Surrogate-model predictions

CuZn(110) deposited on Ga2O3(010) (β-gallia type); surrogate r2SCAN+rVV10 (remark: this method failed a lab check: a work of adhesion's change between two substrates); interfacial cleavage energy 1.7 J/m²
SrSe(100) (Fm-3m) with a TiRu(110) (Pm-3m) overlayer; surrogate r2SCAN+rVV10 (remark: this method failed a lab check: work of separation); work of separation (WoS) 1.5 J/m²
Pd(111) deposited on FeB-type TiB(101); surrogate r2SCAN+rVV10 (remark: this method has passed no lab check, and failed one on pairs that react); interfacial cleavage energy 4.1 J/m²
HfSiS(001) (P4/nmm) with an YPt2(100) (Fd-3m) overlayer; surrogate r2SCAN+rVV10; work of separation (WoS) 1.4 J/m²
MoN(11-20) (P63mc) with a TiGa3(101) (I4/mmm) overlayer; surrogate r2SCAN+rVV10; work of separation (WoS) 3.2 J/m²
Mo(110) on InTaO4(010) (wolframite structure); surrogate r2SCAN+rVV10 (remark: this method failed a lab check: a work of adhesion's change between two substrates); interfacial cleavage energy 2.4 J/m²
Fm-3m NaCl(100) on I-42d CuInSe2(101); surrogate r2SCAN+rVV10; work of separation (WoS) 0.2 J/m²
NdHg(111) (Pm-3m) with a Ti6Ge5(110) (Ibam) overlayer; surrogate r2SCAN+rVV10; work of separation (WoS) 2.5 J/m²
Ti5Si3(0001) (P63/mcm) with a Pd4Se(001) (P-421c) overlayer; surrogate r2SCAN+rVV10; work of separation (WoS) 5 J/m²
Re(0001) on NaTaO3(120) (orthorhombic perovskite structure); surrogate r2SCAN+rVV10 (remark: this method failed a lab check: a work of adhesion's change between two substrates); interfacial cleavage energy 1.2 J/m²
TiB2(0001) (P6/mmm) with a Be(0001) (P63/mmc) overlayer; surrogate r2SCAN+rVV10; work of separation (WoS) 4.6 J/m²
SrCO3(001) (Pnma) with a Ti6O(0001) (P-31c) overlayer; surrogate r2SCAN+rVV10 (remark: this method failed a lab check: work of separation); work of separation (WoS) 1.3 J/m²
BaSb2O6(10-12) (P-31m) with an YbIn(110) (Pm-3m) overlayer; surrogate r2SCAN+rVV10 (remark: this method failed a lab check: work of separation); work of separation (WoS) 2.7 J/m²
Cmc21 Si2N2O(100) on Pnna SnWO4(010); surrogate r2SCAN+rVV10; work of separation (WoS) 1.4 J/m²
CoGa3(111) (P42/mnm) with a Co(111) (Fm-3m) overlayer; surrogate r2SCAN+rVV10; work of separation (WoS) 3.2 J/m²
PtO2(110) (Pnnm) with a RbCaF3(100) (Pm-3m) overlayer; surrogate r2SCAN+rVV10; work of separation (WoS) 1.5 J/m²
Ag2BaSnSe4(001) (I222) with a CuSe2(010) (Pnnm) overlayer; surrogate r2SCAN+rVV10 (remark: this method failed a lab check: work of separation); work of separation (WoS) 0.3 J/m²
Ag(111) (Fm-3m) with a MgCu2(110) (Fd-3m) overlayer; surrogate r2SCAN+rVV10; work of separation (WoS) 2.3 J/m²
I4/mcm Zr2Si(101) on P63/mmc Re(0001); surrogate r2SCAN+rVV10; work of separation (WoS) 4 J/m²
P4/mmm MnPd(110) on Cmcm SrSn(010); surrogate r2SCAN+rVV10; work of separation (WoS) 1.5 J/m²
SnSb2Te4(0001) (R-3m) with an AgGaTe2(101) (I-42d) overlayer; surrogate r2SCAN+rVV10; work of separation (WoS) 0.2 J/m²
Hf3Ge(100) (P42/n) with a Zr3Ge(100) (P42/n) overlayer; surrogate r2SCAN+rVV10; work of separation (WoS) 4.4 J/m²
K2Te(110) (Fm-3m) with a CsCl(110) (Pm-3m) overlayer; surrogate r2SCAN+rVV10; work of separation (WoS) 0.4 J/m²
Pm-3n Cr3Si(100) on I4/mcm Ta2Si(211); surrogate r2SCAN+rVV10; work of separation (WoS) 4.4 J/m²
I4/mmm MoSi2(101) on Pnma PbBr2(101); surrogate r2SCAN+rVV10 (remark: this method failed a lab check: work of separation); work of separation (WoS) 0.7 J/m²
Pa-3 PdSb2(110) on Cmmm Nb5B6(010); surrogate r2SCAN+rVV10; work of separation (WoS) 3.3 J/m²
AuSn4(010) (Ccce) with a PrHg(111) (Pm-3m) overlayer; surrogate r2SCAN+rVV10; work of separation (WoS) 2.1 J/m²
MgGeP2(101) (I-42d) with a Ni2In3(10-10) (P-3m1) overlayer; surrogate r2SCAN+rVV10 (remark: this method failed a lab check: work of separation); work of separation (WoS) 2 J/m²
GaSb(110) (F-43m) with an AgAlTe2(110) (I-42d) overlayer; surrogate r2SCAN+rVV10; work of separation (WoS) 1 J/m²
LaInO3(100) (Pnma) with a Na2S5(110) (Pnma) overlayer; surrogate r2SCAN+rVV10; work of separation (WoS) 0.7 J/m²
ZnO2H2(001) (P212121) with an AlF3(01-12) (R-3c) overlayer; surrogate r2SCAN+rVV10; work of separation (WoS) 1.9 J/m²
Ga(010) on NbSi2(0001) (C40 structure); surrogate r2SCAN+rVV10 (remark: this method has passed no lab check, and failed one on pairs that react); interfacial cleavage energy 2.4 J/m²